Please note that all values here are machine-learned estimates of the indicated method's results, not actual calculations or measurements. Some random noise has been added.

For Ag on Si's site next to interstitial Mn in zinc-blende SiGe (F-43m, an ordered alloy), the binding energy (positive if they attract) (between neutral defects) expected from ML-estimated HSE06 hybrid DFT is 1.55 eV.
According to ML-estimated HSE06 hybrid DFT, the E_b (neutral pair from neutral constituents, energy cost of separating the pair) for the Ti_i–Te_S pair in cubic zinc monosulfide equals 0.4 eV.
The segregation energy (best interface site versus semiconductor bulk, negative values favour pile-up) for a substitutional Mg atom at the plane of contact between ScB2 (relaxed from COD 1510831) and Ge(001) (remark: an idealized interface), according to ML-estimated r2SCAN meta-GGA, is about -1.64 eV.
The short answer is that the ML-estimated HSE06 hybrid DFT pair binding energy for neutral defects (positive = bound) for interstitial Pt next to interstitial Zr in diamond cubic Si (Fd-3m) is about 0.81 eV.
The ML-estimated r2SCAN+rVV10 data give the relaxed interfacial work of separation for NiAl(110) on fluorite-structured NiSi2(110) with a sheet density of 1.2e15 O atoms per cm² trapped beneath the film (remark: this method has passed no lab check, and failed one on pairs that react) as 1.1 J m-2.
Our ML-estimated r2SCAN meta-GGA estimate of the bulk-to-interface transfer energy (dopant energy at the best interface site minus that in the semiconductor) for N on a host lattice site placed at the Ir2Si-on-SiGe(110) interface (remark: an idealized interface) is -0.2 eV.
We consider Cd on Si's site next to interstitial Fe in diamond cubic Si (Fd-3m), for which the ML-estimated HSE06 hybrid DFT binding energy of the complex for neutral pair from neutral constituents (positive means attraction) is 1.91 eV.
For a layer of Mo(110) on a substrate of V-ended A15-structured V3Si(001) with B at a dose of 8.0e14 cm^-2 sandwiched between them (remark: this method has passed no lab check, and failed one on pairs that react), ML-estimated r2SCAN+rVV10 gives the relaxed work of separation (impurity left on the energetically preferred surface) as 5.20 J m-2.
The ML-estimated r2SCAN+rVV10 number for the relaxed adhesion energy (work per area to split the interface, minimized over which surface keeps the impurity) of Cd(0001)/SiC(110) (zinc blende type) with a sheet density of 8.1e14 H atoms per cm² between film and substrate (remark: this method failed its lab check) is 0.79 J m-2.
The short answer is that the ML-estimated r2SCAN meta-GGA interface segregation energy (referenced to the dopant inside the semiconductor, negative if the best interface site attracts it) for an interstitial Zn atom at the interface of Yb (fcc) on Si(001) (remark: an idealized interface) is about -2.9 eV.
The predicted binding energy (energy released on pairing) for neutral defects for Sn incorporated on the Si sublattice complexed with vanadium incorporated on the Si sublattice in zinc-blende Si0.5Ge0.5 (F-43m, No. 216, chemically ordered alloy), using ML-estimated HSE06 hybrid DFT, is 0.5 eV.
